Rough figures, taken from calculations and perturbed at random

{"compound": "HfO2", "space_group": "P21/c", "system": "C_O–V_O pair [0], monoclinic", "method": "approximate r2SCAN", "energy barrier for diffusion (excluding formation) (along [0 1 0]) [eV]": 2.17}
{"compound": "Hf0.5Zr0.5O2 in hafnia's polar orthorhombic form, with Hf and Zr in alternate (001) planes", "system": "W_Hf substitutional defect as a nearest neighbour of La at a site normally held by Zr", "method": "approximate HSE06", "binding energy (positive if they attract) (La_Zr(-1) + W_Hf(-2) → La_Zr–W_Hf(-3)) [eV]": -0.15}